Machine-learning estimates (not simulated directly):

[ML-r2SCAN] La3Pt2Mg2Ge4 in Immm, neutral Ge vacancy, Ge-rich: E_f = 2.32 eV
[ML-r2SCAN] Nb14Ca4O23 in Cmmm, #65, neutral Nb monovacancy (V_Nb), in the niobium-rich limit: E_f = 2.32 eV
[ML-r2SCAN] CuNi15As4 in P4/mmm, #123, neutral Cu monovacancy (V_Cu), in the copper-rich limit: E_f = 0.91 eV
[ML-r2SCAN] Ni12La2Sb7 in P-6, #174, neutral La monovacancy (V_La), in the lanthanum-rich limit: E_f = 3.67 eV
[ML-r2SCAN] CdBeSi2N4 in P21, neutral N vacancy, N-rich: E_f = 4.36 eV
[ML-r²SCAN+U] GaFeMgF4 in Imma, #74, neutral F monovacancy (V_F), in the fluorine-rich limit: E_f = 5.58 eV
[ML-r2SCAN] La5Ir2Zn5 in C2/m, neutral Ir vacancy, Ir-rich: E_f = 1.74 eV
[ML-r2SCAN] Ti5Ru3O16 in Cmme, #67, neutral O monovacancy (V_O), in the oxygen-rich limit: E_f = 3.33 eV
[ML-r2SCAN] AlMn4V3 in Im-3m, #229, neutral Mn monovacancy (v_Mn), in the manganese-rich limit: E_f = 2.34 eV
[ML-r²SCAN+U] Fe2O5Te in P2_1/c, #14, neutral O monovacancy (V_O), in the oxygen-rich limit: E_f = 3.08 eV
[ML-r2SCAN] Zn21Ge8 in I4_1/a, #88, neutral Zn monovacancy (V_Zn), in the zinc-rich limit: E_f = -0.29 eV
[ML-r2SCAN] CoCaO2 in Cmcm, #63, neutral Ca monovacancy (V_Ca), in the calcium-rich limit: E_f = 5.44 eV
[ML-r2SCAN] In2Zr3N in P4_132, #213, neutral N monovacancy (V_N), in the nitrogen-rich limit: E_f = 3.89 eV
[ML-r2SCAN] GeY3O6 in Pma2, #28, neutral O monovacancy (V_O), in the oxygen-rich limit: E_f = 4.28 eV
[ML-r2SCAN] Au3Nb8N4 in R3m, #160, neutral N monovacancy (V_N), in the nitrogen-rich limit: E_f = 3.04 eV
[ML-r2SCAN] Sr2MgB6O12 in R-3, neutral O vacancy, O-rich: E_f = 6.09 eV